Machine-learning estimates for known or invented materials (not first-principles results).

We ran ML-DFT (r2SCAN) on an amorphous SiO2–HfO2 dielectric stack incorporating a layer of B–Ge–O with cation fractions of 75% B and 25% Ge (remark: a learned potential made the glass; this method failed a lab check; the HfO2 is largely crystalline) and found that its gate threshold voltage shift is -0.151 V.
We ran ML-DFT (r2SCAN) on an amorphous SiO2–HfO2 dielectric stack incorporating a layer of Sm–Li–O with cation fractions of 75% Sm and 25% Li (remark: a learned potential made the glass; this method failed a lab check; the HfO2 is largely crystalline) and found that its gate threshold voltage shift is -0.640 V.
We ran ML-DFT (r2SCAN) on an amorphous SiO2–HfO2 dielectric stack incorporating a layer of Lu–Gd–O with cation fractions of 75% Lu and 25% Gd (remark: a learned potential made the glass; this method failed a lab check; the HfO2 is largely crystalline) and found that its gate threshold voltage shift is -0.292 V.
We ran ML-DFT (r2SCAN) on an amorphous SiO2–HfO2 dielectric stack incorporating a layer of Li–Al–O with cation fractions of 75% Li and 25% Al (remark: a learned potential made the glass; this method failed a lab check; the HfO2 is largely crystalline) and found that its gate threshold voltage shift is -0.674 V.